Zr2GaGeSi3 (Cmcm), (111) surface by ML-r2SCAN -> surface energy 1.55 J/m²
In3Mg2As3Te2 (#44), (152) surface plane by ML-r2SCAN -> surface energy 0.53 J/m²
TaAlCa2O6 (#4), (001) surface plane by ML-r2SCAN -> surface energy 1.44 J/m²
Zr6O2Mo (#58), (010) surface plane by ML-r2SCAN -> surface energy 1.79 J/m²
TaTi2Si2 (#127), (111) surface plane by ML-r2SCAN -> surface energy 2.50 J/m²
BiCs3Te3 (#62), (111) surface plane by ML-r2SCAN+rVV10 -> surface energy 0.23 J/m²
V3NiTe6 (#206), (110) surface plane by ML-r2SCAN -> surface energy 0.41 J/m²
TaAs (P-6m2), (0001) surface by ML-r2SCAN -> surface energy 2.34 J/m²
Rh2In2Cd3ZnS10 (#55), (111) surface plane by ML-r2SCAN+rVV10 -> surface energy 0.88 J/m²
Au4GdLa3Sr8 (#63), (110) surface plane by ML-r2SCAN+rVV10 -> surface energy 0.60 J/m²
Te2HgSnZn2S2 (#5), (10-1) surface plane by ML-r2SCAN -> surface energy 0.23 J/m²
Zn4MgLa3 (#166), (0001) surface plane by ML-r2SCAN -> surface energy 0.98 J/m²